These notes report only estimates from a machine-learned model of what the named methods would give, not calculations or measurements. Some random noise has been added.

For a system consisting of the fluorine–niobium complex (F_O–Nb_La) in A-La₂O₃, the ML-HSE06 hybrid DFT binding energy of the complex (neutral pair from neutral constituents, energy released on pairing) is 0.05 eV.
Based on ML-HSE06 hybrid DFT, the pair binding energy (positive = bound) for neutral defects for the hydrogen–barium complex (H_i–Ba_Ge) in diamond-cubic germanium is estimated at 1.98 eV.
Next is the Pd(001)/SrMoO3(110) (cubic perovskite type) junction incorporating O impurities at 6.8e14 cm⁻² (remark: this method has passed no lab check, and failed one on pairs that react), where ML-r2SCAN+rVV10 puts the relaxed separation work (lower of the values for leaving the impurity on the film or on the substrate) at about 1.06 J/m^2.
System: a single Ag interstitial placed at the Zr3Au-on-Ge(100) interface (remark: an idealized interface); functional: ML-r2SCAN meta-GGA; segregation energy: -2.2 eV.
The E_b for neutral defects (positive = bound) for Au on Si's site next to interstitial B in diamond cubic Si (Fd-3m), according to ML-HSE06 hybrid DFT, is 1.86 eV.
ML-HSE06 hybrid DFT predicts the interstitial trapping energy for the Zn4V cluster in Ge with the Al_i defect attached (remark: all defects neutral) to be 3.49 eV.
